Cr$_5$ReC$_6$ in P-62m; ML-r2SCAN meta-GGA; Drude plasma frequency 3.57 eV
Zr3AlNi10Pd5Ru2 in C2/m; ML-r2SCAN meta-GGA; bulk modulus K 197 GPa
Hf2FeSi4C in P42/mmc; ML-r2SCAN meta-GGA; Drude plasma frequency 3.13 eV
Al$_4$Bi$_3$As in P-43m, (110) surface plane; ML-r2SCAN+rVV10; E$_{vac}$ − E$_{VBM}$ 4.78 eV
Zr3CoO in Cmcm, (130) surface; ML-BEEF-vdW, on RPBE's structures; adsorption energy ΔE_H calculated with the BEEF-vdW functional -1.05 eV
Ti$_3$Nb on ZrO$_2$; ML-r2SCAN meta-GGA (remark: a learned potential made the glass; this method failed a lab check); Φ$_m$,eff 3.78 eV
MgCoP2Se6 in P2/c; ML-r2SCAN+rVV10; bulk modulus K 31.8 GPa
MgHfGe3O9 in R-3, neutral O vacancy, O-rich; ML-r2SCAN meta-GGA; formation energy 5.21 eV
interface of CdSe with Zn$_{0.375}$Mg$_{0.625}$Se$_{0.875}$Te$_{0.125}$ on In$_{0.625}$Al$_{0.375}$As(001); ML-HSE06+SOC (remark: this method failed a lab check); valence band offset of CdSe with respect to Zn$_{0.375}$Mg$_{0.625}$Se$_{0.875}$Te$_{0.125}$ 0.25 eV
BCuAu$_2$ in P4/mmm; ML-r2SCAN meta-GGA; bulk modulus K 157 GPa
bilayer Ti2AsTe2; ML-r2SCAN+rVV10 (remark: this method failed a lab check); ideal work of separation 0.371 J m-2
Cs$_2$TlCr$_3$F$_{18}$ in C2/m; ML-r2SCAN+U; estimated E$_{gap}$ 0.45 eV